Surrogate-model predictions

Crystal	Symmetry	Case	Method	Remark	Result
wurtzite GaN	-	pair made of an Y atom occupying a Ga lattice site and interstitial Be (Y_{Ga}–Be_{i})	ML-HSE06 hybrid DFT	-	association energy (positive means attraction) for EF at the VBM 0.37 eV
beta-Ga2O3	C2/m	interstitial Cl next to interstitial Ni	ML-predicted HSE06 hybrid DFT	shallow levels aren't counted	trap depth Ec − Et (+1/+2) 1.86 eV
4H-SiC	P63mc	Cl on Si's site next to interstitial K	estimated HSE06 hybrid DFT	-	association energy (positive means attraction) for neutral defects 2.15 eV
ZrSiO4	I41/amd	Br migration by the vacancy mechanism, zircon-type, on O's site, paired with a vacancy of O, charge +3	ML-HSE06 hybrid DFT	-	migration barrier 2.98 eV
zinc-blende InP	F-43m	As on In's site next to B on In's site	ML-estimated HSE06 hybrid DFT	shallow levels aren't counted	trap level Et − Ev (+1/+2) 0.58 eV
monoclinic HfO2	P2_1/c	pair made of interstitial Mn and interstitial Ni (Mn_{i}–Ni_{i})	ML-predicted HSE06 hybrid DFT	-	association energy (positive means attraction) for (Mn_{i}–Ni_{i})^+1 from Mn_{i}^+1 + Ni_{i}^0 0.58 eV
monoclinic O2Zr	P2_1/c	pair made of a Sn atom occupying a Zr lattice site and interstitial H (Sn_{Zr}–H_{i})	ML-HSE06 hybrid DFT	-	association energy (positive means attraction) for neutral defects 1.03 eV
wurtzite OZn	-	migration of the Te_{O}–V_{O} pair, doubly positive	ML-HSE06 hybrid DFT	-	migration barrier 2.2 eV
GaInO4Zn	P2/m	pair made of a Be atom occupying an In lattice site and interstitial Li (Be_{In}–Li_{i}), ordered alloy	estimated HSE06 hybrid DFT	-	association energy (positive means attraction) for (Be_{In}–Li_{i})^+2 from Be_{In}^+1 + Li_{i}^+1 0.22 eV
A-La2O3	-	pair made of a C atom occupying a La lattice site and an O-site vacancy (C_{La}–V_{O})	ML-estimated HSE06 hybrid DFT	-	association energy (positive means attraction) for (C_{La}–V_{O})^-5 from C_{La}^-5 + V_{O}^0 1.06 eV
cubic AsGa	-	pair made of an As-site vacancy and interstitial Li (V_{As}–Li_{i})	ML-predicted HSE06 hybrid DFT	-	association energy (positive means attraction) for (V_{As}–Li_{i})^-2 from V_{As}^-1 + Li_{i}^+1 + 2 e⁻ 0.98 eV
α-OSn	P4/nmm	pair made of a Mn atom occupying a Sn lattice site and an Y atom occupying a Sn lattice site (Mn_{Sn}–Y_{Sn})	estimated HSE06 hybrid DFT	-	association energy (positive means attraction) for (Mn_{Sn}–Y_{Sn})^+1 from Mn_{Sn}^0 + Y_{Sn}^+1 0.23 eV
ordered Hf0.5Zr0.5O2	Pc	pair made of a La atom occupying a Zr lattice site and a W atom occupying a Zr lattice site (La_{Zr}–W_{Zr}), ordered alloy	ML-HSE06 hybrid DFT	-	association energy (positive means attraction) for (La_{Zr}–W_{Zr})^0 from La_{Zr}^-1 + W_{Zr}^+1 0.35 eV
sapphire (Al2O3)	-	pair made of a C atom occupying an O lattice site and a Li atom occupying an Al lattice site (C_{O}–Li_{Al})	surrogate HSE06 hybrid DFT	-	association energy (positive means attraction) for neutral defects 5.65 eV
c-BN	-	pair made of a Hf atom occupying a B lattice site and an Y atom occupying a B lattice site (Hf_{B}–Y_{B})	estimated HSE06 hybrid DFT	-	association energy (positive means attraction) for neutral defects 0.7 eV
zinc-blende Si0.5Ge0.5	-	pair made of an Ag atom occupying a Ge lattice site and a Sn atom occupying a Ge lattice site (Ag_{Ge}–Sn_{Ge}), ordered alloy	surrogate HSE06 hybrid DFT	-	association energy (positive means attraction) for (Ag_{Ge}–Sn_{Ge})^-1 from Ag_{Ge}^-1 + Sn_{Ge}^0 0.13 eV